Estimated by a model fitted to DFT

- tetragonal AgYTe₂(101) covered by monoclinic XeF₃(10-1): estimated r²SCAN+rVV10 W_sep 3.1 J/m2